{"compound": "AgCd₂GaSe₄", "space_group": "#121", "system": "lithium interstitial (Liᵢ)", "method": "ML-hybrid DFT (HSE06)", "remark": "further charges may be stable", "(0/+1) donor level above the valence band [eV]": 1.45}
{"compound": "interface between PtBi and Si (001)", "method": "ML-r2SCAN with HSE06 band edges", "remark": "this method failed a lab check", "electron injection barrier [eV]": 0.69}
{"compound": "PdPt₂Te₆", "space_group": "#162", "method": "ML-r2SCAN+rVV10", "plasma energy [eV]": 3.96}
{"compound": "amorphous Ge15Si18Te50Se17", "method": "ML-hybrid DFT (HSE06)", "remark": "a learned potential made the glass", "estimated E_gap (excl. tail states) [eV]": 1.63}